Estimated by a model fitted to DFT

At the ML-estimated r2SCAN+rVV10 level, YGe₃(001) [Cmcm] with a tungsten ditelluride (001) [Pmn2₁] overlayer shows a work of separation of 0.48 J/m².

According to ML-estimated r2SCAN+rVV10, YCuS₂(100) [Pnma] with a tantalum monoboride (010) [Cmcm] overlayer (remark: this method failed a lab check: work of separation) has a work of separation of 1.91 J/m².

At the ML-estimated r2SCAN+rVV10 level, copper(111) [Fm-3m] with a ruthenium(0001) [P6₃/mmc] overlayer shows a work of separation of 3.92 J/m².

At the ML-estimated r2SCAN+rVV10 level, Cmcm ZrGe2(021) on P4/mmm PdHg(110) shows a work of separation of 1.87 J/m².

At the ML-estimated r2SCAN+rVV10 level, Pmmn Ag3Sn(100) on Fm-3m Au(110) shows a work of separation of 2.08 J/m².

At the ML-estimated r2SCAN+rVV10 level, RbNdSe₂(0001) [R-3m] with a Ti₆Ge₅(011) [Ibam] overlayer (remark: this method failed a lab check: work of separation) shows a work of separation of 0.38 J/m².

According to ML-estimated r2SCAN+rVV10, magnesium fluoride (100) [P4₂/mnm] with a molybdenum diboride (10-11) [R-3m] overlayer (remark: this method failed a lab check: work of separation) has a work of separation of 0.84 J/m².

According to ML-estimated r2SCAN+rVV10, Sr₃BiN(100) [Pm-3m] with a lanthanum borate (101) [Pnma] overlayer has a work of separation of 1.18 J/m².

According to ML-estimated r2SCAN+rVV10, copper dialuminide (211) [I4/mcm] with a chrome carbide (001) [Pnma] overlayer has a work of separation of 3.79 J/m².

At the ML-estimated r2SCAN+rVV10 level, silicon nitride (0001) (β-silicon nitride structure) with a CuZn(110) overlayer (remark: this method failed its lab check) shows a work of separation of 1.37 J/m².

At the ML-estimated r2SCAN+rVV10 level, lanthanum oxide (110) [Ia-3] with a thallium bromide (110) [Pm-3m] overlayer shows a work of separation of 0.8 J/m².

According to ML-estimated r2SCAN+rVV10, molybdenum digermanide (101) [Pnma] with a zirconium diboride (11-20) [P6/mmm] overlayer has a work of separation of 3.81 J/m².

At the ML-estimated r2SCAN+rVV10 level, C2/c BiVO4(010) on R-3m BaGeF6(10-10) shows a work of separation of 0.45 J/m².

According to ML-estimated r2SCAN+rVV10, potassium fluoride (100) [Fm-3m] with a TaNi₂(110) [I4/mmm] overlayer (remark: this method failed a lab check: work of separation) has a work of separation of 0.82 J/m².

According to ML-estimated r2SCAN+rVV10, lead sulfide (100) [Fm-3m] with a V₃B₄(112) [Immm] overlayer (remark: this method failed a lab check: work of separation) has a work of separation of 1.43 J/m².

According to ML-estimated r2SCAN+rVV10, Cu₂CdSiTe₄(001) [I-42m] with a silver(100) [Fm-3m] overlayer (remark: this method failed a lab check: work of separation) has a work of separation of 0.94 J/m².

According to ML-estimated r2SCAN+rVV10, R3m NiS(10-11) on R-3 ZnSnF6(01-12) (remark: this method failed a lab check: work of separation) has a work of separation of 0.51 J/m².

At the ML-estimated r2SCAN+rVV10 level, tantalum disilicide (0001) (C40 type) with a titanium(0001) overlayer (remark: this method has passed no lab check, and failed one on pairs that react) shows a work of separation of 4.7 J/m².

At the ML-estimated r2SCAN+rVV10 level, PdCoO₂(01−12) (delafossite type) with a calcium(111) overlayer (remark: this method has passed no lab check, and failed one on pairs that react) shows a work of separation of 2.64 J/m².

According to ML-estimated r2SCAN+rVV10, tantalum dioxide (101) [P4₂/mnm] with a FeNi(001) [P4/mmm] overlayer has a work of separation of 3.3 J/m².

At the ML-estimated r2SCAN+rVV10 level, sodium phosphide (0001) [P6₃/mmc] with an arsenic triselenide (010) [P2₁/c] overlayer shows a work of separation of 0.51 J/m².

According to ML-estimated r2SCAN+rVV10, Ta-terminated tantalum nitride (10−12) (tungsten carbide structure) with a strontium(111) overlayer (remark: this method has passed no lab check, and failed one on pairs that react) has a work of separation of 1.83 J/m².

At the ML-estimated r2SCAN+rVV10 level, Nb₃Se₄(10-10) [P6₃/m] with a rhodium monotelluride (10-10) [P6₃/mmc] overlayer shows a work of separation of 1.03 J/m².

According to ML-estimated r2SCAN+rVV10, P63/mmc Ti(10-11) on I41/amd Sn(100) has a work of separation of 3.01 J/m².